Estimates for ideal, clean interfaces

Within ML-r²SCAN+rVV10, a rhombohedral PdCoO2(0001)/orthorhombic LaRh(111) stack is found to have an interfacial work of separation of 4.15 J/m2.
Within ML-r²SCAN+rVV10, an orthorhombic NiGe(011)/rhombohedral KBrO3(11-20) stack (remark: this method failed a lab check: work of separation) is found to have an interfacial work of separation of 1.04 J/m2.
I4/mmm NbGa3(001) on Fm-3m Mg2Si(111) was studied in ML-r²SCAN+rVV10 (remark: this method failed a lab check: work of separation), where its interfacial work of separation equals 1.54 J/m2.
a cubic ScRh3(111)/hexagonal InGaO3(0001) stack was studied in ML-r²SCAN+rVV10 (remark: this method failed a lab check: work of separation), where its interfacial work of separation equals 2.5 J/m2.
Within ML-r²SCAN+rVV10, a cubic CoSi2(110)/tetragonal Sn(110) stack is found to have an interfacial work of separation of 1.88 J/m2.
a cubic GaN(110)/cubic C(111) stack was studied in ML-r²SCAN+rVV10, where its interfacial work of separation equals 4.23 J/m2.
a cubic HoRh(100)/tetragonal CuInS2(110) stack was studied in ML-r²SCAN+rVV10 (remark: this method failed a lab check: work of separation), where its interfacial work of separation equals 2.55 J/m2.
Cmcm HfGe2(010) on Fd-3m LiGa(111) was studied in ML-r²SCAN+rVV10, where its interfacial work of separation equals 1.46 J/m2.
Within ML-r²SCAN+rVV10, a tetragonal Sn(100)/hexagonal Ti(10-10) stack is found to have an interfacial work of separation of 3.14 J/m2.
Within ML-r²SCAN+rVV10, a tetragonal Nb4O5(100)/orthorhombic CrSBr(001) stack (remark: this method failed a lab check: work of separation) is found to have an interfacial work of separation of 0.57 J/m2.
Within ML-r²SCAN+rVV10, a hexagonal TiB2(10-11)/hexagonal ScB2(0001) stack is found to have an interfacial work of separation of 4.71 J/m2.
Within ML-r²SCAN+rVV10, Pm-3m BaMoO3(111) on P4132 Mo3Al2C(100) is found to have an interfacial work of separation of 3.38 J/m2.
Within ML-r²SCAN+rVV10, a cubic HgPo(110)/orthorhombic ScSi(111) stack is found to have an interfacial work of separation of 1.59 J/m2.
Within ML-r²SCAN+rVV10, I4/mmm ZrH2(101) on Cmc21 Gd3GaO6(110) (remark: this method failed a lab check: work of separation) is found to have an interfacial work of separation of 1.16 J/m2.
P63/mcm Y5Si3(0001) on P6/mmm NbB2(0001) was studied in ML-r²SCAN+rVV10, where its interfacial work of separation equals 3.76 J/m2.
a hexagonal V2AlC(0001)/hexagonal ZrTe(11-20) stack was studied in ML-r²SCAN+rVV10, where its interfacial work of separation equals 2.91 J/m2.